Machine-learning estimates, not calculations

With estimated DFT-r2SCAN, we obtain for migration of the Br interstitial in zirconium(IV) silicate (I4_1/amd, tetragonal) (zircon-type, +3 charge state) a migration barrier of 0.97 eV. With surrogate DFT-HSE06, we obtain for Sr on Sn's site next to Zn on Sn's site in rutile SnO2 (P42/mnm) (remark: shallow levels aren't counted) an E(3-/4-) - E_VBM of 2.59 eV. With ML-predicted DFT-HSE06, we obtain for a Se–La defect pair (Se_As–La_Ga) in zincblende gallium monoarsenide a complex binding energy (n-type limit, E_F = E_c, energy released on pairing) of 0.22 eV. With estimated DFT-HSE06, we obtain for a defect pair of a vanadium substitutional on C and a Bi substitutional on C in 3C-carborundum (F-43m, cubic) a complex binding energy (neutral defects, energy released on pairing) of 0.59 eV. With ML-DFT-HSE06, we obtain for P on Ge's site next to interstitial C in diamond-cubic Ge (Fd-3m) a complex binding energy (E_F = E_v + E_g/2, energy released on pairing) of 0.59 eV. With ML-predicted DFT-HSE06, we obtain for a vacancy of N next to a vacancy of N in beta-Si3N4 (P63/m) a complex binding energy ((V_N–V_N)^{4+} from V_N^{+} + V_N^{3+}, energy released on pairing) of -0.97 eV. Calculations on migration of the Ru interstitial in boron nitride (F-43m, cubic) (zinc-blende, neutral) with surrogate DFT-HSE06 yield a migration barrier of 1.97 eV. With estimated DFT-HSE06, we obtain for a Mg–Br defect pair (Mg_Ga–Br_N) in wurtzite gallium mononitride (P6_3mc, hexagonal) a complex binding energy (neutral defects, energy released on pairing) of 3.87 eV. Calculations on a defect pair of a vanadium interstitial and a Sc substitutional on Al in theta-aluminum(III) oxide with ML-predicted DFT-HSE06 (remark: shallow levels aren't counted) yield an E(+/0) - E_VBM of 4.94 eV. Calculations on Pt on Si's site next to interstitial Cu in diamond cubic Si (Fd-3m) with ML-DFT-HSE06 (remark: shallow levels aren't counted) yield an E(+/0) - E_VBM of 0.47 eV. With surrogate DFT-HSE06, we obtain for a Ti–La defect pair (Ti_Al–La_Al) in zincblende aluminium arsenide (F-43m, cubic) (remark: shallow levels aren't counted) an E(0/-) - E_VBM of 1.97 eV. Calculations on a Zn–As defect pair (Zn_Al–As_N) in wurtzite aluminium nitride (P6_3mc, hexagonal) with ML-DFT-HSE06 yield a complex binding energy ((As_N–Zn_Al)^{0} from As_N^{+} + Zn_Al^{-}, energy released on pairing) of 1.29 eV.